Surrogate-model predictions for materials that may not exist

[ML-DFT (PBEsol)] FrTe [Fm-3m]: predicted band gap = 0.43 eV
[ML-HSE06 hybrid DFT] MgHg2CdS4 [I-42m], (301) slab, from the bulk band edges: ionization energy = 6.62 eV
[ML-r2SCAN+rVV10] GaAlSi2Se2 [P-3m1], (0001) slab: surface energy = 0.13 J/m²
[ML-HSE06 hybrid DFT] PbAc4Se3 [I4/mmm]: predicted band gap = 0.00 eV
[ML-r2SCAN+rVV10] DyAgTe2 [P-42_1m]: shear modulus = 23.8 GPa
[ML-HSE06 + spin-orbit coupling] Si1−xGex (x = 0.875)/Si1−xGex (x = 0.09375) heterostructure on GaAs(001) (remark: this method failed a lab check): electron barrier from the first layer into the second = -0.67 eV
[ML-r2SCAN+rVV10] SrEuBr4 [P2/m]: predicted band gap = 1.08 eV
[ML-r2SCAN meta-GGA] Sr6Mn2Al10Pd3Pt13 [P4/mmm]: plasma frequency = 3.45 eV